Surrogate-model predictions

When a Fe atom at an interstitial site beside Sn in place of one Si atom in α-quartz SiO2 (space group P3221) is calculated with ML-predicted HSE06 (remark: shallow levels aren't counted), the energy of the 0/-1 transition above the valence band top is 6.52 eV. We ran estimated HSE on a complex of a Fe interstitial defect and a vanadium substitutional on Si in 4H-SiC (remark: shallow levels aren't counted) and found that its transition level above valence band (+1/0) is 1.54 eV. When O on Zn's site next to Re on Zn's site in wurtzite ZnO is calculated with ML-estimated HSE06 (remark: shallow levels aren't counted), the energy of the +3/+2 transition above the valence band top is 0.68 eV. We ran surrogate HSE06 on the Na_Hf-Ta_Hf pair in monoclinic HfO2 (remark: shallow levels aren't counted) and found that its ε(+2/+1) above the valence band maximum is 0.43 eV.